Machine-learning estimates, not calculations

Q: What does surrogate HSE06 give for Y on Hf's site next to Zn on Hf's site in HfZrO4 (Pc) (an ordered alloy)?
A: The pairing energy (Fermi energy at mid-gap, positive = bound) is -0.2 eV.

Task: estimate the ML-estimated HSE06 result for Zr on Zn's site next to interstitial C in wurtzite ZnO (P63mc) (remark: shallow levels aren't counted).
Answer: E(+2/+1) - E_VBM 2.33 eV

Q: What does estimated r2SCAN give for Ti_i diffusion in zincblende boron arsenide (#216) (2+ charge state)?
A: The migration barrier is 1.78 eV.

Q: What does ML-HSE06 give for a defect pair of a Cu substitutional on Ga and a Ti substitutional on Ga in beta-gallium oxide (#12)?
A: The pairing energy (neutral defects, positive = bound) is 2.46 eV.

Q: What does ML-estimated HSE06 give for a defect pair of a C substitutional on N and the Be interstitial in wurtzite aluminum nitride?
A: The pairing energy (C_N (q = -1) + Be_i (q = +2) → (C_N–Be_i) (q = +1), positive = bound) is 2.19 eV.

Task: estimate the estimated HSE06 result for Ag on C's site next to interstitial O in 4H-SiC (P63mc) (remark: shallow levels aren't counted).
Answer: E(+1/0) - E_VBM 1.08 eV

Q: What does surrogate HSE06 give for a defect pair of a Nb substitutional on B and a S substitutional on N in boron nitride (BN) (#216) (remark: shallow levels aren't counted)?
A: The E(+1/0) - E_VBM is 4.27 eV.

Task: estimate the ML-HSE06 result for a defect pair of the C interstitial and the Ni interstitial in silicon-I.
Answer: pairing energy (Fermi energy at the conduction band edge, positive = bound) 0.92 eV